Machine-learning estimates, not calculations

β-Ga2O3, Te substituting for O beside Cd substituting for Ga by surrogate HSE06 → binding energy (positive if they attract) (Cd_Ga(+1) + Te_O(+4) → Cd_Ga–Te_O(+5)) 2.55 eV
wurtzite AlN, Na occupying one Al site and Ca occupying one Al site on neighbouring sites by surrogate HSE06 → binding energy of the -2 complex -0.15 eV
monoclinic ZrO2 (P21/c), vacancy of Zr next to interstitial vanadium (V, which isn't a vacancy) by ML-predicted HSE → pairing energy (neutral pair from neutral constituents, positive = bound) 7.96 eV
silicon, complex of Au substituting for Si and an extra, interstitial Ni atom by ML-HSE06 → equilibrium binding energy at the conduction band's bottom 0.71 eV
hexagonal BN, Ag substituting for B paired with the Cl_i defect at nearest-neighbour distance by estimated HSE06 → complex binding energy for total charge -3 0.06 eV
diamond-cubic Ge (Fd-3m), In on Ge's site next to vanadium (V, which isn't a vacancy) on Ge's site by ML-estimated HSE → binding energy Eb for EF at the CBM (energy released on pairing) -0.04 eV
bixbyite In2O3 (Ia-3), interstitial Ni atom and Ca on the In sublattice on neighbouring sites by ML-HSE06 → binding energy (positive if they attract) (Ca_In(-1) + Ni_i(+2) → Ca_In–Ni_i(+1)) 1.25 eV
hexagonal La2O3 (P-3m1), Re replacing a La atom paired with interstitial Cl by ML-estimated HSE06 → stabilization energy of the pair in Re_La(-1) + Cl_i(-1) → Re_La–Cl_i(-2) 0.88 eV
zinc-blende CdTe, substitutional C on the Cd site immediately neighbouring a single Ga atom replacing Cd by estimated HSE06 → energy gain upon C_Cd(0) + Ga_Cd(+1) → C_Cd–Ga_Cd(+1) 0.25 eV
InGaZnO4 (P2/m), Al_Ga-Mn_Zn pair, an ordered alloy by estimated HSE06 → binding energy associated with Al_Ga(0) + Mn_Zn(+1) → Al_Ga–Mn_Zn(+1) 0.05 eV
zinc-blende GaSb (F-43m), nearest-neighbour configuration of an extra Mn atom between lattice sites and the Fe_i defect by ML-predicted HSE06 → complex binding energy for total charge +1 0.39 eV
wurtzite BeO (P63mc), K interstitial immediately neighbouring Na occupying one Be site by estimated HSE06 → binding energy for Na_Be(0) + K_i(+1) → Na_Be–K_i(+1) 0.48 eV
hafnon, HfSiO4, Ag on the Si sublattice next to B on the Si sublattice by surrogate HSE06 → association energy for Ag_Si(0) + B_Si(-1) → Ag_Si–B_Si(-1) 1.03 eV
zinc-blende GaAs (F-43m), nearest-neighbor pair of Ni on the Ga site and Al in place of one Ga atom by ML-estimated HSE06 → binding energy for all-neutral constituents -0.03 eV
4H-SiC, Se occupying one C site and substitutional C on the Si site on neighbouring sites by surrogate HSE06 → defect-pair binding energy for C_Si(0) + Se_C(0) → C_Si–Se_C(0) 2.09 eV
monoclinic HfO2, complex of substitutional sodium on the hafnium sublattice and a fluorine atom at an interstitial site by surrogate HSE06 → energy lowering upon pairing, Na_Hf(-3) + F_i(-1) → Na_Hf–F_i(-4) 0.03 eV
α-Al2O3, first-neighbour pair formed by Si on the Al sublattice and As occupying one O site by estimated HSE06 → neutral binding energy 5.22 eV
rutile GeO2, complex of Cd at a site normally held by Ge and the Ge vacancy at nearest-neighbour separation by ML-predicted HSE06 → defect-pair binding energy for Cd_Ge(-2) + v_Ge(0) → Cd_Ge–v_Ge(-2) 0.96 eV
zinc-blende ZnTe, gallium atom occupying a tellurium site next to a Zr_Zn substitution by surrogate HSE06 → binding energy of the neutral pair 1.55 eV
beta-Si3N4, complex of yttrium at a silicon site and interstitial oxygen by ML-estimated HSE06 → binding energy with pair and constituents neutral 1.24 eV
wurtzite GaN, Mn on Ga's site next to Zn on Ga's site by ML-HSE06 → pair binding energy for a Fermi level at the valence band's top 0.75 eV
c-BAs, nearest-neighbour configuration of a vacancy left by a missing B atom and Hf on the B sublattice by ML-estimated HSE06 → binding energy (positive if they attract) (Hf_B(+1) + v_B(-3) → Hf_B–v_B(-2)) 2.03 eV
α-quartz SiO2, Al on the Si sublattice next to substitutional Cd on the Si site by ML-estimated HSE06 → energy released by the reaction Al_Si(-1) + Cd_Si(-2) → Al_Si–Cd_Si(-3) -2.02 eV
2H-MoS2 (P63/mmc), Zn on Mo's site next to interstitial H by ML-estimated HSE06 → pair binding energy at total charge 0 1.07 eV
SiGe, ordered as zinc blende (the real alloy is random), one B atom in place of a host Si atom and a single Pd atom replacing Si side by side by ML-HSE06 → binding energy (positive if they attract) (B_Si(-1) + Pd_Si(-1) → B_Si–Pd_Si(-2)) -0.17 eV
bixbyite Sc2O3, complex of a vacant Sc site and the S-on-O substitution at nearest-neighbour separation by surrogate HSE06 → defect-pair binding energy for S_O(+2) + v_Sc(+1) → S_O–v_Sc(+3) 6.38 eV
HfZrO4 (Pc), first-neighbour pair formed by Zn at a site normally held by Hf and a single P atom replacing Zr, an ordered alloy by surrogate HSE06 → binding energy (positive if they attract) (Fermi level at mid-gap) 0.88 eV
2H-WSe2 (P63/mmc), P_Se-Te_Se complex by ML-estimated HSE06 → binding energy (positive if they attract) (P_Se(-1) + Te_Se(0) → P_Se–Te_Se(-1)) 0.03 eV
zircon, ZrSiO4, Sc substituting for Zr paired with a F atom at an interstitial site by surrogate HSE06 → charge-neutral pair binding energy 1.07 eV
diamond (C), one P atom in place of a host C atom directly beside an extra F atom between lattice sites by surrogate HSE06 → binding energy for all-neutral constituents 5.78 eV
Cu2O (Pn-3m), substitutional Zn on the Cu site adjacent to a single As atom replacing Cu by ML-predicted HSE06 → complex binding energy, As_Cu(+1) + Zn_Cu(+1) → As_Cu–Zn_Cu(+2) -0.27 eV
B3 AlAs, germanium on the aluminum site next to a nickel atom occupying an aluminum site by surrogate HSE06 → binding energy (positive if they attract) (Ge_Al(+1) + Ni_Al(0) → Ge_Al–Ni_Al(+1)) 0.02 eV